Please note that all values here are machine-learned estimates of the indicated method's results, not actual calculations or measurements. Some random noise has been added.

Next is the Ru_i defect and an extra Au atom between lattice sites in adjacent positions in the CdTe lattice, where ML-estimated HSE06 puts the neutral-state binding energy at 1.61 eV.
Our ML-estimated HSE06 estimate of the pair dissociation energy (energy needed to split the neutral pair into isolated neutral defects) for a pair of adjacent defects in silicon comprising an interstitial Na atom and Nb at a site normally held by Si is 1.49 eV.
The ML-estimated HSE06 result for the pair stabilization energy (energy saved by combining two neutral defects into a neutral complex) of one Bi atom in place of a host Si atom directly beside Cu on the Si sublattice in 4H-SiC is 3.0 eV.
The ML-estimated r2SCAN result for the work of separation of the Ru(0001)/tugarinovite-type MoO2(100) boundary decorated with C at a dose of 1.1e15 cm^-2 (remark: not checked against measurements) is 0.89 J/m2.
System: the 1NN complex of substitutional Cr on the Zr site with a vacant O site in ZrSiO4; functional: ML-estimated HSE06; binding energy (energy released when two neutral defects form a neutral pair): about 3.6 eV.
The ML-estimated r2SCAN data give the interfacial dopant segregation energy for an interface between PdSn and Si(111) containing an interstitial Cu atom (remark: an idealized interface) as -2.0 eV.
Going by ML-estimated HSE06, the defect binding energy (pair and separate parts all uncharged, positive means bound) for F at an interstitial site directly beside an interstitial Ta atom in zinc-blende InP should be 1.79 eV.
[ML-estimated HSE06] The pair dissociation energy (energy needed to split the neutral pair into isolated neutral defects) for the Au_Si substitutional defect in the first coordination shell of Sb on the Si sublattice in silicon is 1.20 eV.
The entry for the Sb-on-C substitution and Ti substituting for Si on neighbouring sites in SiC (P63mc) (remark: all defects neutral) records the ML-estimated HSE06 defect-defect binding energy as 0.7 eV.
ML-estimated HSE06 puts the pair binding energy for the Cr-on-Cu substitution immediately neighbouring the H-on-O substitution in Cu2O (remark: all defects neutral) at about 1.0 eV.
Evaluating the defect-pair binding energy (all species neutral, positive for attraction) for Ag on the Si sublattice as a nearest neighbour of Al at an interstitial site in Si with ML-estimated HSE06 gives about 2.2 eV.
Going by ML-estimated r2SCAN, the impurity-modified work of separation for Sn(100) on ReB2(11-20) (rhenium diboride structure) with Mg impurities at 6.2e14 cm⁻² trapped beneath the film (remark: not checked against measurements) should be 1.5 J/m².
